# Values estimated by a neural network for materials that may not exist (not calculations)

[ML-r2SCAN meta-GGA] triclinic Ta3Ti3Cr8CoCu (No. 1): universal anisotropy = 0.176
[ML-r2SCAN+rVV10] ZrZnBi2 (I4/mmm): universal anisotropy = 0.64
[ML-r2SCAN meta-GGA] monoclinic Y3Au4Al2 (No. 12): universal anisotropy = 0.49
[ML-r2SCAN meta-GGA] Ca24RhRu5O36 (P-3): universal anisotropy = 0.106
[ML-r2SCAN+U] hexagonal Co2Mn3O8 (No. 186): universal anisotropy = 0.69
[ML-r2SCAN meta-GGA] Al3Zn6Sn3Ge2Sb2Ir2 (Cmmm): universal anisotropy = 0.34
[ML-r2SCAN meta-GGA] Y3Al8InCl36 (P321): universal anisotropy = 0.75
[ML-r2SCAN+rVV10] Pb8Sc5S (I-4): universal anisotropy = 0.89
[ML-r2SCAN+rVV10] rhombohedral GaSnSe2 (No. 166): universal anisotropy = 2.12
[ML-r2SCAN meta-GGA] orthorhombic Ti3NiIr2InSc2 (No. 38): universal anisotropy = 0.150
[ML-r2SCAN meta-GGA] tetragonal GdRh4B4 (No. 137): universal anisotropy = 0.47
[ML-r2SCAN meta-GGA] tetragonal Rh3Pt5 (No. 123): universal anisotropy = 0.31
[ML-r2SCAN meta-GGA] tetragonal Ba4Ti2Ni9As2P11 (No. 123): universal anisotropy = 0.44
[ML-r2SCAN meta-GGA] monoclinic Nd2ThS6 (No. 3): universal anisotropy = 0.174
[ML-r2SCAN+U] triclinic Na2Co7P2O18 (No. 2): universal anisotropy = 1.91
[ML-r2SCAN+U] rhombohedral LaGaWO6 (No. 146): universal anisotropy = 1.33